ZnFeCr (space group Imm2) was studied in ML-r2SCAN, where its reflectance (633 nm) equals 55.3 %.
Ga2Pt (space group P6/mmm) was studied in ML-r2SCAN, where its reflectance (633 nm) equals 65.9 %.